amorphous SiO2-In2O3 (molar ratio 96.4:3.6)
functional: ML-r2SCAN meta-GGA
remark: a learned potential made the glass
zero-frequency dielectric constant: 4.26

amorphous Sn21Sb3Te76
functional: ML-r2SCAN meta-GGA
remark: a learned potential made the glass
zero-frequency dielectric constant: 41.8

amorphous Al2O3-ZnO (molar ratio 51.5:48.5)
functional: ML-r2SCAN meta-GGA
remark: a learned potential made the glass
zero-frequency dielectric constant: 9.5

amorphous Se56Ge23S16Te5
functional: ML-r2SCAN meta-GGA
remark: a learned potential made the glass
zero-frequency dielectric constant: 7.7

amorphous Si88B12 oxynitride with 25% N
functional: ML-r2SCAN meta-GGA
remark: a learned potential made the glass
zero-frequency dielectric constant: 4.64

amorphous La39Hf26Y23Ti12 oxide
functional: ML-r2SCAN meta-GGA
remark: a learned potential made the glass
zero-frequency dielectric constant: 22.1

amorphous Nb2O5-WO3 (molar ratio 58.7:41.3)
functional: ML-r2SCAN meta-GGA
remark: a learned potential made the glass
zero-frequency dielectric constant: 18.5

amorphous Hf48Zr23Ta20Si9 oxide
functional: ML-r2SCAN meta-GGA
remark: a learned potential made the glass
zero-frequency dielectric constant: 18.1

amorphous SnO2-GeO2-In2O3 (molar ratio 78.4:18.6:3.1)
functional: ML-r2SCAN meta-GGA
remark: a learned potential made the glass
zero-frequency dielectric constant: 13.9

amorphous Te89Ba11 oxide
functional: ML-r2SCAN meta-GGA
remark: a learned potential made the glass
zero-frequency dielectric constant: 22.7

amorphous SiO2-P2O5-Na2O (molar ratio 81:11.9:7.1)
functional: ML-r2SCAN meta-GGA
remark: a learned potential made the glass
zero-frequency dielectric constant: 4.49

amorphous Si42Te35Ge23
functional: ML-r2SCAN meta-GGA
remark: a learned potential made the glass
zero-frequency dielectric constant: 17.1

amorphous ZrO2-TiO2 (32 mol% TiO2, balance ZrO2)
functional: ML-r2SCAN meta-GGA
remark: a learned potential made the glass
zero-frequency dielectric constant: 25.5

amorphous In2O3-SiO2-Al2O3-Ga2O3 (molar ratio 30.1:49.6:12.8:7.5)
functional: ML-r2SCAN meta-GGA
remark: a learned potential made the glass
zero-frequency dielectric constant: 9.7

amorphous Al0.55Si0.25Zr0.2O1.55N0.12
functional: ML-r2SCAN meta-GGA
remark: a learned potential made the glass
zero-frequency dielectric constant: 9.8

amorphous Y79Ca21 oxynitride with 52% N
functional: ML-r2SCAN meta-GGA
remark: a learned potential made the glass
zero-frequency dielectric constant: 20.1

amorphous Hf69Co19Nb12 oxide
functional: ML-r2SCAN meta-GGA
remark: a learned potential made the glass
zero-frequency dielectric constant: 19.3

amorphous Se56As24Ge11In9
functional: ML-r2SCAN meta-GGA
remark: a learned potential made the glass
zero-frequency dielectric constant: 12.5

amorphous Se70Sb24Te6
functional: ML-r2SCAN meta-GGA
remark: a learned potential made the glass
zero-frequency dielectric constant: 22.0

amorphous Se51As33Ga11In5
functional: ML-r2SCAN meta-GGA
remark: a learned potential made the glass
zero-frequency dielectric constant: 14.0

amorphous La2O3-BaO-SrO-TiO2 (molar ratio 25:35:28.7:11.2)
functional: ML-r2SCAN meta-GGA
remark: a learned potential made the glass
zero-frequency dielectric constant: 19.2

amorphous Ta2O5-Al2O3-ZrO2 (molar ratio 67:11.6:21.4)
functional: ML-r2SCAN meta-GGA
remark: a learned potential made the glass
zero-frequency dielectric constant: 17.1

amorphous Ca68Hf13Si10Y9 oxide
functional: ML-r2SCAN meta-GGA
remark: a learned potential made the glass
zero-frequency dielectric constant: 14.0

amorphous Si43W32La25 oxide
functional: ML-r2SCAN meta-GGA
remark: a learned potential made the glass
zero-frequency dielectric constant: 9.4